CsHSeO4(10-1) surface (space group P21/c, #14), from the bulk band edges | ML-r²SCAN | ionization energy 7.51 eV
NaYbO2 (space group I41/amd), (001) surface, from the bulk band edges | ML-r²SCAN | ionization energy 3.62 eV
Nb2SrKO6F(001) surface (space group Immm, #71), from the bulk band edges | ML-HSE | ionization energy 5.62 eV
InZnYS3(010) surface (space group Cmcm, #63), from the bulk band edges | ML-r2SCAN+rVV10 | ionization energy 5.03 eV
PbAl2O(BO3)2 (space group R32), (01-12) surface, from the bulk band edges | ML-HSE | ionization energy 7.84 eV
LiVO3 (space group P-1), (001) surface, from the bulk band edges | ML-r²SCAN | ionization energy 7.95 eV
RuCoLaCaO6(100) surface (space group P21, #4), from the bulk band edges | ML-r2SCAN+U | ionization energy 5.17 eV
AlCrO4(100) surface (space group Pnna, #52), from the bulk band edges | ML-HSE | ionization energy 8.34 eV
Sr2TiO4 (space group P21/c), (010) surface, from the bulk band edges | ML-r²SCAN | ionization energy 4.69 eV
VBiO4(010) surface (space group C2/m, #12), from the bulk band edges | ML-r2SCAN+U | ionization energy 6.98 eV
B2TeS2(1-10) surface (space group P1, #1), from the bulk band edges | ML-HSE | ionization energy 5.79 eV
Sc2Te2Se(101) surface (space group Imm2, #44), from the bulk band edges | ML-r2SCAN+rVV10 | ionization energy 5.29 eV
S3Sn2P4(10-1) surface (space group P21/c, #14), from the bulk band edges | ML-HSE | ionization energy 5.35 eV
TiCdCs2S4(010) surface (space group Fddd, #70), from the bulk band edges | ML-HSE | ionization energy 5.89 eV
MoTiZnO6(102) surface (space group P-421m, #113), from the bulk band edges | ML-r²SCAN | ionization energy 7.61 eV
Rh3GaNa4S8(01-12) surface (space group R-3m, #166), from the bulk band edges | ML-HSE | ionization energy 5.47 eV
VMnSr2O6(100) surface (space group P21/c, #14), from the bulk band edges | ML-r2SCAN+U | ionization energy 5.46 eV
Ta2CoO6(110) surface (space group P42/mnm, #136), from the bulk band edges | ML-r2SCAN+U | ionization energy 7.58 eV
α-CuI2O6(001) surface, from the bulk band edges | ML-HSE | ionization energy 7.75 eV
Rb7Pb4O12 (space group P-1), (010) surface, from the bulk band edges | ML-HSE | ionization energy 4.93 eV
Sn2Ca3O7(110) surface (space group Cmcm, #63), from the bulk band edges | ML-HSE | ionization energy 7.03 eV
K2Na2NiSn2Se7 (space group P21/c), (111) surface, from the bulk band edges | ML-HSE | ionization energy 5.45 eV
ErBi2Te4Br (space group P4/mmm), (001) surface, from the bulk band edges | ML-HSE (remark: 4f levels left out) | ionization energy 5.93 eV
Mo2YKO8(10-12) surface (space group P-3m1, #164), from the bulk band edges | ML-r²SCAN | ionization energy 8.03 eV